| Formula | Space group | Theory | Remark | Predicted direct band gap [eV] |
|---|---|---|---|---|
| germanium disulphide (GeS2) | P6222 | ML-r²SCAN+rVV10 | - | 2.6 |
| RhCuSe2 | R-3m | ML-DFT (r2SCAN) | - | 1.1 |
| K2MnGe | Cmcm | ML-r²SCANh | - | 1.1 |
| CsNiPS4 | I4/mcm | ML-r²SCAN+rVV10 | - | 1.5 |
| SnInK2SbH2 | P2/c | ML-hybrid DFT (HSE06) | - | 1.1 |
| MoPu2La3Cs6O18 | P-1 | ML-DFT (r2SCAN) | - | 0.8 |
| Zr2HfF12 | R-3 | ML-r²SCAN+U+rVV10 | - | 6.7 |
| Cu3Ga2S6O18 | P21/c | ML-hybrid DFT (HSE06) | - | 2.9 |
| CaGe2O3 | Pnma | ML-HSE06+D3 | - | 3.0 |
| yttrium triamide (Y(NH2)3) | R-3c | ML-hybrid DFT (HSE06) | - | 4.6 |
| W2MgCaN4 | P-3m1 | ML-r²SCAN+rVV10 | - | 1.5 |
| Cs2AgSn(SCN)5 | Pmn21 | ML-DFT (r2SCAN) | - | 2.7 |
| Ba3SmRu2O9 | P63/mmc | ML-DFT (r2SCAN) | 4f levels left out | 0.6 |
| Tm2OS2 | P21/c | ML-hybrid DFT (HSE06) | 4f levels left out | 3.9 |
| C24H10Cl2F8N4 | P-1 | ML-r²SCAN+rVV10 | - | 2.5 |
| Pd4Ni2Mg2F19 | P-1 | ML-hybrid DFT (HSE06) | - | 2.2 |
| Ni2Pb7Si6O21 | R3c | ML-hybrid DFT (HSE06) | - | 4.2 |
| caesium auride (CsAu) | F-43m | ML-DFT (r2SCAN) | - | 2.7 |
| CaSn7(SCN)8F8 | Cm | ML-r²SCAN+rVV10 | - | 2.9 |
| Cu2Y2BaO6 | I4/mmm | ML-r²SCAN+U | - | 1.7 |
| InCdTaGeTe6 | P21 | ML-hybrid DFT (HSE06) | - | 0.8 |
| PdTl2P2S7 | C2/m | ML-r²SCAN+rVV10 | - | 1.5 |
| Ir5Y3S12 | P42/mnm | ML-hybrid DFT (HSE06) | - | 1.6 |
| TaRb3S4 | Pnma | ML-hybrid DFT (HSE06) | - | 3.8 |
| Al3Sc3Mg6Te10S5 | Cmc21 | ML-DFT (r2SCAN) | - | 1.5 |
| Al2SiS4 | C2/m | ML-hybrid DFT (HSE06) | - | 1.7 |
| V2PS10 | P21212 | ML-hybrid DFT (HSE06) | - | 2.5 |
| La2Lu6Ti3SO17 | P-1 | ML-DFT (PBEsol) | - | 2.0 |
| InKAsH | P3m1 | ML-DFT (r2SCAN) | - | 1.2 |
| Cs2AgZnS5Ge5N5 | Pmn21 | ML-r²SCAN+rVV10 | - | 2.1 |
| ZnGeS3O12 | R3c | ML-DFT (r2SCAN) | - | 3.5 |
| SnSr4Se5 | I4/m | ML-hybrid DFT (HSE06) | - | 2.4 |